Surrogate-model predictions

Fm-3m ScS(100) on F-43m AlAs(110)
functional: surrogate r²SCAN+rVV10
remark: this method failed a lab check: work of separation
ideal work of separation: 0.56 J/m2

Au(111) on ZrO2(−111) (baddeleyite structure)
functional: surrogate r²SCAN+rVV10
remark: this method failed a lab check: a work of adhesion's change between two substrates
ideal work of separation: 0.77 J/m2

film of P4/mbm Hf₃Si₂(100) on P4₁32 Ta₃Al₂C(100)
functional: surrogate r²SCAN+rVV10
ideal work of separation: 5.12 J/m2

film of Fm-3m Au(111) on R-3m KDyS₂(0001)
functional: surrogate r²SCAN+rVV10
remark: this method failed a lab check: work of separation
ideal work of separation: 0.39 J/m2

film of F-43m BeTe(110) on Fm-3m KCl(100)
functional: surrogate r²SCAN+rVV10
ideal work of separation: 0.16 J/m2

film of Pnma Co₂Si(001) on P6/mmm NbAu₂(10-10)
functional: surrogate r²SCAN+rVV10
ideal work of separation: 4.41 J/m2

Os(0001)/Bi₂O₃(−101) interface
functional: surrogate r²SCAN+rVV10
remark: this method failed a lab check: a work of adhesion's change between two substrates
ideal work of separation: 1.55 J/m2

film of Pm-3m KZnF₃(100) on F-43m SiGe(110)
functional: surrogate r²SCAN+rVV10
ideal work of separation: 0.91 J/m2

Ccce AuSn4(001) on P63/mmc Mg(10-11)
functional: surrogate r²SCAN+rVV10
ideal work of separation: 1.33 J/m2

film of Cmcm TaB(001) on P6₃/mmc MoSe₂(0001)
functional: surrogate r²SCAN+rVV10
remark: this method failed a lab check: work of separation
ideal work of separation: 1.03 J/m2

film of P6₃22 Ni₃N(0001) on Fm-3m Co₂MnSi(110)
functional: surrogate r²SCAN+rVV10
ideal work of separation: 4.31 J/m2

R-3c InF3(0001) on R-3c Cr2O3(0001)
functional: surrogate r²SCAN+rVV10
ideal work of separation: 1.41 J/m2

P-1 Mg2V2O7(001) on Pm-3m CsBr(110)
functional: surrogate r²SCAN+rVV10
ideal work of separation: 0.35 J/m2

film of Im-3m W(110) on P6/mmm YGa₂(10-11)
functional: surrogate r²SCAN+rVV10
ideal work of separation: 3.4 J/m2

Fm-3m Cu(111) on Cmcm SrSn(001)
functional: surrogate r²SCAN+rVV10
ideal work of separation: 1.71 J/m2

Fm-3m TaN(100) on Pn-3m Cu2O(110)
functional: surrogate r²SCAN+rVV10
remark: this method failed a lab check: work of separation
ideal work of separation: 1.7 J/m2